# Surrogate-model predictions for known or invented materials (not simulated directly)

When O at the Cl position (OCl) in Cs₅Nb₂S₄Cl₉ [Immm] (defect formation energy minimized over growth conditions) is calculated with ML-r2SCAN+rVV10 with HSE06 band edges (remark: further charges may be stable), the ΔHf (EF = E_VBM + Eg/2) is 1.44 eV. When HfSiTe [F-43m] is calculated with ML-r2SCAN+rVV10, the modulus of elasticity in shear is 40.8 GPa. When Aem2 Bi2TeO5(100) on I-4 Cu2ZnSnSe4(001) is calculated with ML-r2SCAN+rVV10 (remark: this method failed a lab check), the interface separation energy is 0.58 J/m^2. When CaBiTaO₅ [P2₁] is calculated with ML-r2SCAN meta-GGA, the modulus of elasticity in shear is 44.1 GPa. We ran ML-r2SCAN and PBEsol+U on Ca₂Ag₂CoO₂Se₂ [I4/mmm] and found that its high-frequency dielectric constant is 7.99. We ran ML-r2SCAN meta-GGA on Na₂LiScCl₆ [R3] and found that its predicted band gap is 4.53 eV. We ran ML-r2SCAN meta-GGA on La in Al at 550 K and found that its Gibbs energy of GB segregation is -1.81 eV. When NSiO₃ [P2₁] is calculated with ML-HSE06 with spin-orbit coupling, the predicted band gap is 4.04 eV. We ran ML-r2SCAN with HSE06 band edges on LaRh₂ on AlGaAs₂ (001) (remark: this method failed a lab check) and found that its Schottky barrier Φn is 0.66 eV. When hexagonal Pd₂Si (0001) covered by cubic HfN (100) is calculated with ML-r2SCAN+rVV10 (remark: this method failed a lab check), the interface separation energy is 2.68 J/m^2. When Mg at the Nd position (MgNd) in Nd₃AgGeSe₇ [P1] is calculated with ML-DD-RSH-CAM (remark: further charges may be stable; 4f levels left out), the acceptor ionization energy (0/1−) is 0.33 eV. When Ca₄Cd₂BiSb₃Au₂ [Pm] is calculated with ML-r2SCAN+rVV10 (remark: without LO-TO splitting), the highest optical phonon frequency at Γ is 201 cm⁻¹.